{"formula": "BaMgSb6", "sg": "P212121", "xc": "ML-DFT (r2SCAN)", "shear modulus [GPa]": 15.0}
{"formula": "R3c BaB2O4(11-20) on Fd-3m C(111)", "xc": "ML-r2SCAN+rVV10 with HSE06 band edges", "valence band offset Ev(BaB₂O₄) − Ev(C) [eV]": -1.22}
{"formula": "silver tantalate/Bi₀.₅Y₀.₅ScO₃ interface, (001) orientation, at the in-plane lattice constant of Ba₀.₅Ca₀.₅TiO₃", "xc": "an ML model of a dielectric-dependent hybrid+SOC", "remark": "this method failed a lab check", "valence band offset Ev(AgTaO₃) − Ev(Y₀.₅Bi₀.₅ScO₃) [eV]": -0.42}
{"formula": "InSb/InAs0.8125P0.1875 on InP(001)", "xc": "ML-HSE06+SOC", "remark": "this method failed a lab check", "conduction band offset Ec(InAs₀.₈₁₂₅P₀.₁₈₇₅) − Ec(InSb) [eV]": -0.47}
{"formula": "a-Hf₀.₄₁Ta₀.₄₁Si₀.₁₈O₂.₂₁", "xc": "ML-r2SCAN+rVV10", "remark": "a learned potential made the glass", "formation energy per atom [eV atom⁻¹]": -3.27}
{"formula": "SrMo2O6", "sg": "C2/m", "case": "(100) surface", "xc": "ML-DFT (r2SCAN)", "ionisation energy [eV]": 3.25}
{"formula": "Ba5Po3PAu", "sg": "Fm-3m", "xc": "ML-DFT (r2SCAN)", "average electron effective mass [m_e]": 0.41}
{"formula": "two-layer InGeTe", "xc": "ML-r2SCAN+rVV10", "remark": "this method failed a lab check", "work of separation [J/m²]": 0.253}
{"formula": "Ba2Ge7Si", "sg": "P4mm", "xc": "ML-DFT (r2SCAN)", "shear modulus [GPa]": 29.5}
{"formula": "Zr₂₄Al₉Ag₃Te₆As₃₂", "sg": "P-4m2, #115", "xc": "ML-r2SCAN+rVV10", "bulk modulus K [GPa]": 100}
{"formula": "LaInO3/K0.5Na0.5SbO3 on KNbO3(001)", "xc": "an ML model of a dielectric-dependent hybrid+SOC", "remark": "this method failed a lab check", "valence band offset Ev(LaInO₃) − Ev(K₀.₅Na₀.₅SbO₃) [eV]": 0.64}
{"formula": "GaS", "sg": "P-6m2, #187", "case": "As_{S} defect", "xc": "ML-hybrid DFT (HSE06)", "remark": "further charges may be stable", "(0/-) acceptor level above the valence band [eV]": 0.49}
{"formula": "ScFe₁₃Si₃Pt₃C", "sg": "P3m1, #156", "xc": "ML-DFT (r2SCAN)", "ρ(300 K) [micro-ohm cm]": 74}
{"formula": "KAlS2", "sg": "C2/c", "case": "interstitial Al", "xc": "ML-hybrid DFT (HSE06)", "remark": "further charges may be stable", "(+/0) donor level above the valence band [eV]": 3.31}
{"formula": "CuZn (110)/gallium nitride (11−20)", "xc": "ML-r2SCAN+rVV10 with HSE06 band edges", "n-type barrier height [eV]": 1.37}
{"formula": "a-Zr₀.₅₈Hf₀.₂₇Al₀.₁₅O₁.₉₃", "xc": "ML-r2SCAN+rVV10", "remark": "a learned potential made the glass", "modulus of elasticity [GPa]": 144}
{"formula": "Sr₃Li₃Sc₃UTlCl₂₄", "sg": "P-1, #2", "xc": "ML-r2SCAN+rVV10", "hole mass [m_e]": 48}
{"formula": "amorphous Fe82Ga12P6", "xc": "ML-DFT (r2SCAN)", "remark": "a learned potential made the glass", "formation energy per atom [eV atom⁻¹]": 0.01}
{"formula": "Sc3Si5 on 3C-SiC(110)", "xc": "ML-r2SCAN with HSE06 band edges", "remark": "this method failed a lab check", "n-type barrier height [eV]": 0.46}
{"formula": "ordered InAs₀.₂₅P₀.₇₅", "sg": "P-43m, #215", "case": "Ge_{P} defect", "xc": "ML-r2SCAN+rVV10 with HSE06 band edges", "remark": "further charges may be stable", "(0/-) acceptor level above the valence band [eV]": 0.13}
{"formula": "amorphous silicon boron oxynitride (Si₀.₇₄B₀.₂₆O₀.₈₉₆N₀.₆₄₉)", "xc": "ML-DFT (r2SCAN)", "remark": "a learned potential made the glass", "static dielectric constant": 5.18}
{"formula": "SrMg₂As₂", "sg": "P-3m1, #164", "case": "Fe_{Mg} defect", "xc": "ML-hybrid DFT (HSE06)", "remark": "further charges may be stable", "(0/-) acceptor level above the valence band [eV]": 1.62}
{"formula": "Sr₂₃Ni₂₄TiO₇₂", "sg": "P1, #1", "xc": "ML-r2SCAN+U", "E_f [eV atom⁻¹]": -1.87}
{"formula": "In₀.₉₃₇₅Ga₀.₀₆₂₅As₀.₀₆₂₅P₀.₉₃₇₅/Al₀.₂₅Ga₀.₇₅As₀.₆₂₅Sb₀.₃₇₅ interface, (001) orientation, at the in-plane lattice constant of Al₀.₂₅Ga₀.₇₅As", "xc": "ML-HSE06+SOC", "remark": "this method failed a lab check", "conduction band offset Ec(Al₀.₂₅Ga₀.₇₅As₀.₆₂₅Sb₀.₃₇₅) − Ec(In₀.₉₃₇₅Ga₀.₀₆₂₅As₀.₀₆₂₅P₀.₉₃₇₅) [eV]": 0.49}